Surrogate-model predictions (not simulated directly)

crystal; space group; system; functional; remark; result
ZrVF6 (100) surface; Fm-3m; from the bulk band edges; ML-r²SCAN+U; -; ionization potential 5.1 eV
La3PdAg2In3; P-62m; -; ML-r2SCAN meta-GGA; -; formation enthalpy -0.6 eV/atom
Na3InTe2 (111) surface; Pn-3m; -; ML-DFT-LDA; -; surface energy per unit area 0.3 J/m^2
N impurity in Ru at T = 500 K; -; -; ML-r2SCAN meta-GGA; -; intergranular segregation free energy -1.2 eV
KY2Sc6H3O4; R-3m; -; ML-r2SCAN meta-GGA; -; predicted E_gap 0.0 eV
a-Zn28.6In9W5.1O57.4; -; -; ML-r2SCAN meta-GGA; a learned potential made the glass; static k value 15
LiNbF6; R-3; -; ML-r2SCAN meta-GGA; -; formation enthalpy -3.4 eV/atom
CsMn2O(HPO4)(PO4); P21/m; -; ML-r²SCAN+U and HSE06; -; high-frequency dielectric constant ε_∞ 3.1
La2SiO5(100)/Mo(110) interface; -; -; ML-r²SCAN+rVV10; this method failed a lab check; interface separation energy 1.3 J/m^2
AgAlSe2(110) on a CuBSe2(110) substrate; -; -; ML-r²SCAN+rVV10 with HSE06 band edges; -; valence band step from the substrate to the film -0.7 eV
Na15Li5Ag3As8Au; Cm; temperature: 300; ML-r²SCAN+rVV10; -; average lattice thermal conductivity κ_L at 300 K without isotope scattering (Boltzmann transport equation, r2SCAN) 0.9 W/m-K
ErS on top of 6H-SiC(000-1); -; -; ML-r2SCAN meta-GGA; -; γ_int 1.5 J/m^2